Estimated by a model fitted to DFT

When yttrium(0001) bonded to Hf-terminated aluminium diboride-type hafnium diboride (0001) is calculated with ML-predicted r²SCAN+rVV10 (remark: this method has passed no lab check, and failed one on pairs that react), the interfacial work of separation is 3.2 J m⁻².
We ran ML-predicted r²SCAN+rVV10 on indium(001) grown on AgScO$_2$(0001) (remark: this method failed a lab check: work of separation) and found that its interfacial work of separation is 2.3 J m⁻².
When HoRh(100) grown on aluminum fluoride (01$\bar{1}$2) is calculated with ML-predicted r²SCAN+rVV10 (remark: this method failed a lab check: work of separation), the interfacial work of separation is 1.3 J m⁻².
When molybdenum(110) bonded to silicon nitride (0001) (β-silicon nitride type) is calculated with ML-predicted r²SCAN+rVV10 (remark: this method failed its lab check), the interfacial work of separation is 3.2 J m⁻².